# A fitted model's guesses for real and hypothetical materials (not first-principles results)

With ML-HSE06, we obtain for a Sr_{Ag} center in CuAg2AsO4 (space group P1) (remark: further charges may be stable) a transition level ε(+/0) measured from the VBM of 0.97 eV.
With ML-HSE06 with spin–orbit coupling, we obtain for GaAs0.625Sb0.375/Zn0.375Cd0.125Mg0.5Se on GaSb(001) (remark: this method failed a lab check) a conduction band step from the first layer to the second layer of 0.53 eV.
With ML-HSE06, we obtain for SrMoS4 (space group I41/amd) an ε∞ of 5.01.
With ML-r2SCAN, we obtain for the Nb3In/ZrO2 interface, with 7 interfacial O atoms per nm² (remark: a learned potential made the glass; this method failed a lab check) an effective work function (EWF) of 4.19 eV.
Calculations on CH3EuO7S (space group P41) with ML-r2SCAN+rVV10 yield a predicted energy gap of 0.38 eV.
Calculations on amorphous Al52Si48 oxynitride with 34% N with ML-HSE06 (remark: a learned potential made the glass) yield a predicted Eg including tail states of 4.37 eV.
Calculations on In2NiLa (space group Cmcm) with ML-PBEsol yield a formation energy of -0.51 eV atom⁻¹.
With ML-r2SCAN+rVV10, we obtain for a Sc5Si3(0001) (P63/mcm)/SiO2(01-11) (P3221) junction, fit 2 (remark: this method failed a lab check) a work of separation (WoS) of 2.68 J/m2.
With ML-r2SCAN, we obtain for the fluorine–nickel anti-site defect pair in NiYF3 (space group Cmmm) (charge: 0) a site-exchange energy for two neighboring atoms of 2.15 eV.
Calculations on high-temperature cubic BaSO4 (temperature: 300 K) with ML-r2SCAN+rVV10 yield a monoisotopic lattice thermal conductivity of 1.67 W/(m K).
With ML-r2SCAN, we obtain for BP7O10N6 (space group P1) a G of 58 GPa.
With ML-r2SCAN+rVV10, we obtain for C12H20CuN10O6 (space group P-1) a hole eff. mass of 21.0 m₀.
With ML-HSE06 with spin–orbit coupling, we obtain for the interface of Cd0.9375Zn0.0625Se with In0.625Ga0.375As0.5P0.5 on Ge(110) (remark: this method failed a lab check) a valence band step from the second layer to the first layer of -0.49 eV.
Calculations on a neutral V_{Mg} center in Mg5Si3Ge2As5P5 (space group Pc) (Mg-rich) with ML-r2SCAN yield an E_f of 3.92 eV.
Calculations on amorphous Ge6S59Se35 with ML-r2SCAN+rVV10 (remark: a learned potential made the glass) yield a Young's modulus (Y) of 10.6 GPa.
With ML-r2SCAN+rVV10 with HSE06 band edges, we obtain for I4/mcm Ni2B(101) on Pbam PbZrO3(011) (remark: this method failed a lab check) a Schottky barrier to the conduction band of 1.49 eV.